Estimates for ideal, clean interfaces

{"compound": "CoSi2 (111)/IrGe4 (0001) stack", "method": "ML-estimated r2SCAN+rVV10", "work of separation [J/m²]": 3}
{"compound": "InP (110)/LaP (100) stack", "method": "ML-estimated r2SCAN+rVV10", "work of separation [J/m²]": 0.8}
{"compound": "TaSb2 (20-1)/Pd (111) stack", "method": "ML-estimated r2SCAN+rVV10", "work of separation [J/m²]": 2.93}
{"compound": "ScAl3N4 (010) [wurtzite (11-20)]/Zn2PN3 (100) stack", "method": "ML-estimated r2SCAN+rVV10", "work of separation [J/m²]": 3.73}
{"compound": "Ir4Si5 (001)/Ir (110) stack", "method": "ML-estimated r2SCAN+rVV10", "work of separation [J/m²]": 5.23}
{"compound": "Fm-3m Cu(110) on P21/m PbTi3O7(100)", "method": "ML-estimated r2SCAN+rVV10", "remark": "this method failed a lab check: work of separation", "work of separation [J/m²]": 1.02}
{"compound": "Nb3Si (100)/rhombohedral Ga2O3 (01-12) stack", "method": "ML-estimated r2SCAN+rVV10", "remark": "this method failed a lab check: work of separation", "work of separation [J/m²]": 2.8}
{"compound": "Pd4Se (100)/MgMoN2 (10-10) stack", "method": "ML-estimated r2SCAN+rVV10", "remark": "this method failed a lab check: work of separation", "work of separation [J/m²]": 2.35}
{"compound": "Tc (0001)/TiW (111) [bcc (111)] stack", "method": "ML-estimated r2SCAN+rVV10", "work of separation [J/m²]": 4.64}
{"compound": "Pt3Ge2 (100)/Nb5Ge3 (110) stack", "method": "ML-estimated r2SCAN+rVV10", "work of separation [J/m²]": 4.12}
{"compound": "K (110)/KMgF3 (110) interface", "method": "ML-estimated r2SCAN+rVV10", "remark": "this method failed a lab check: a work of adhesion's change between two substrates", "work of separation [J/m²]": 0.38}
{"compound": "cubic ZnS (110)/ZrSiO4 (100) stack", "method": "ML-estimated r2SCAN+rVV10", "work of separation [J/m²]": 0.34}
{"compound": "MoGe2 (001)/CsH (110) stack", "method": "ML-estimated r2SCAN+rVV10", "remark": "this method failed a lab check: work of separation", "work of separation [J/m²]": 1.27}